Machine-learning estimates, not calculations

## monoclinic HfO2, single Li atom replacing Hf in the first coordination shell of an interstitial O atom
ML-HSE06 results
binding energy (positive if they attract) (Li_Hf(-3) + O_i(0) → Li_Hf–O_i(-3)): 0.8 eV